Estimates for ideal, clean interfaces

When P63/mmc Be(10-11) on Fd-3m LiZn(111) is calculated with surrogate r²SCAN+rVV10, the work of separation (WoS) is 1.61 J/m^2.

We ran surrogate r²SCAN+rVV10 on cubic Pd3Sn(111)/hexagonal Co(0001) and found that its work of separation (WoS) is 3.17 J/m^2.

We ran surrogate r²SCAN+rVV10 on H-phase Ti2AlN(0001)/tetragonal Hf2Si(211) and found that its work of separation (WoS) is 4.3 J/m^2.

When P6/mmm NbB2(0001) on P63/mmc Ho(0001) is calculated with surrogate r²SCAN+rVV10, the work of separation (WoS) is 4.46 J/m^2.

We ran surrogate r²SCAN+rVV10 on Pb(001) on a VB(111) substrate (remark: this method has passed no lab check, and failed one on pairs that react) and found that its interfacial cleavage energy is 1.72 J/m^2.

When Cmcm TaB(111) on Pnma PtSi(011) is calculated with surrogate r²SCAN+rVV10, the work of separation (WoS) is 3.41 J/m^2.

We ran surrogate r²SCAN+rVV10 on orthorhombic FeB(210)/cubic MgS(100) (remark: this method failed a lab check: work of separation) and found that its work of separation (WoS) is 0.66 J/m^2.

We ran surrogate r²SCAN+rVV10 on tetragonal WB(001)/cubic Ti2C(100) and found that its work of separation (WoS) is 4.76 J/m^2.

When WC-type ZrTe(10-10)/hexagonal Zn(0001) is calculated with surrogate r²SCAN+rVV10, the work of separation (WoS) is 0.56 J/m^2.

We ran surrogate r²SCAN+rVV10 on Td-TaIrTe4(001)/tetragonal Pt2Si(112) and found that its work of separation (WoS) is 0.92 J/m^2.

We ran surrogate r²SCAN+rVV10 on orthorhombic YSi(010)/orthorhombic ZrPtGe(001) and found that its work of separation (WoS) is 3.04 J/m^2.

When Fm-3m NbN(100) on P213 FeSi(100) is calculated with surrogate r²SCAN+rVV10 (remark: this method failed a lab check: work of separation), the work of separation (WoS) is 3.58 J/m^2.

We ran surrogate r²SCAN+rVV10 on zinc-blende BN(110)/trigonal Te(10-10) and found that its work of separation (WoS) is 0.32 J/m^2.

When orthorhombic Ag3Sn(100)/orthorhombic BiTi8O7(010) is calculated with surrogate r²SCAN+rVV10, the work of separation (WoS) is 1.46 J/m^2.

We ran surrogate r²SCAN+rVV10 on orthorhombic Pd3B(010)/rhombohedral Sb2TeSe2(0001) (remark: this method failed a lab check: work of separation) and found that its work of separation (WoS) is 1.26 J/m^2.

When hexagonal Ru(10-10)/orthorhombic BaAg2(121) is calculated with surrogate r²SCAN+rVV10, the work of separation (WoS) is 2.53 J/m^2.

When hexagonal MoC(10-10)/orthorhombic LaBO3(011) is calculated with surrogate r²SCAN+rVV10 (remark: this method failed a lab check: work of separation), the work of separation (WoS) is 0.62 J/m^2.

We ran surrogate r²SCAN+rVV10 on Pm-3m ScAl3(111) on P42/mnm TaO2(100) and found that its work of separation (WoS) is 1.78 J/m^2.

We ran surrogate r²SCAN+rVV10 on WC-type ZrTe(10-10)/cubic CeO2(110) (remark: this method failed a lab check: work of separation) and found that its work of separation (WoS) is 0.45 J/m^2.

When A15 Nb3Te(110)/tetragonal NbP(103) is calculated with surrogate r²SCAN+rVV10, the work of separation (WoS) is 4.08 J/m^2.

We ran surrogate r²SCAN+rVV10 on tetragonal Ga2AsP(001) [zincblende (100)]/cubic ZnS(110) and found that its work of separation (WoS) is 0.65 J/m^2.

We ran surrogate r²SCAN+rVV10 on P4/mcc NbTe4(111) on P-6m2 TaN(10-10) and found that its work of separation (WoS) is 0.5 J/m^2.

When rutile-type IrO2(100)/cotunnite-type BaH2(100) is calculated with surrogate r²SCAN+rVV10 (remark: this method failed a lab check: work of separation), the work of separation (WoS) is 2.98 J/m^2.

When orthorhombic Zr3AlN(001)/orthorhombic LaYO3(100) is calculated with surrogate r²SCAN+rVV10 (remark: this method failed a lab check: work of separation), the work of separation (WoS) is 1.92 J/m^2.

When tetragonal Ba2Nb5O9(001)/tetragonal ZnF2(100) is calculated with surrogate r²SCAN+rVV10 (remark: this method failed a lab check: work of separation), the work of separation (WoS) is 1.25 J/m^2.

We ran surrogate r²SCAN+rVV10 on hexagonal close-packed Os(10-10)/orthorhombic TiGe2(111) and found that its work of separation (WoS) is 4.08 J/m^2.

We ran surrogate r²SCAN+rVV10 on hexagonal PtSb(10-11)/cubic ScAuSn(100) (remark: this method failed a lab check: work of separation) and found that its work of separation (WoS) is 2.46 J/m^2.

We ran surrogate r²SCAN+rVV10 on marcasite-type NiSb2(010)/B1 NdTe(100) and found that its work of separation (WoS) is 1.13 J/m^2.

We ran surrogate r²SCAN+rVV10 on InSe(0001) (P-6m2)/hexagonal InN(0001)A and found that its work of separation (WoS) is 0.69 J/m^2.

When MAX-phase Ti2GaN(10-10)/rhombohedral LiNbO3(11-20) is calculated with surrogate r²SCAN+rVV10 (remark: this method failed a lab check: work of separation), the work of separation (WoS) is 1.66 J/m^2.

When P-6m2 LiPd(10-10) on F-43m CuBr(100) is calculated with surrogate r²SCAN+rVV10 (remark: this method failed a lab check: work of separation), the work of separation (WoS) is 1.55 J/m^2.

When P6422 TaSi2(0001) on P3221 SiO2(01-11) is calculated with surrogate r²SCAN+rVV10 (remark: this method failed a lab check: work of separation), the work of separation (WoS) is 1.96 J/m^2.